Estimated by a model fitted to DFT

Formula  Symmetry  Case  Method  Result
SiC  F-43m  vacancy-assisted H on Si sites (with V_Si), q = +1, 3C  ML-HSE06  activation energy for migration 4.62 eV
HfO2  Pca21  interstitial Cr atoms in the +1 charge state, polar orthorhombic  surrogate r2SCAN  hopping barrier for long-range diffusion 2.57 eV
α-Al2O3  -  Li on Al's site next to Si on Al's site  ML-HSE06  binding energy, neutral complex from neutral partners 7.26 eV